# Neural-network predictions for materials that may not exist (not first-principles results)

Crystal  Space group  Theory  Predicted band gap [eV]
BaGeNaSe5Sr4  Amm2  ML-r²SCAN  1.51
Mg5Ni3Sb2Se6  P2/m  ML-r²SCAN  0.00
SrCuInS3  P21/m  ML-r²SCAN  0.94
AgAuBr4·2H2O  Pnma  ML-r2SCAN+rVV10  0.80